# Approximate values from a learned model for real and hypothetical materials (not simulated directly)

We ran ML-r2SCAN+rVV10 on P4Se3 (R-3m) and found that its E_coh (SOC) is 3.18 eV atom⁻¹.
We ran ML-DFT (r2SCAN) on Ba2Au2In3 (I4/mcm) and found that its E_coh (SOC) is 3.17 eV atom⁻¹.
When Ru7Pt3 (P63/mcm) is calculated with ML-DFT (r2SCAN), the E_coh (SOC) is 5.77 eV atom⁻¹.
We ran ML-r2SCAN+rVV10 on Hf3La2Bi4 (C2/c) and found that its E_coh (SOC) is 4.52 eV atom⁻¹.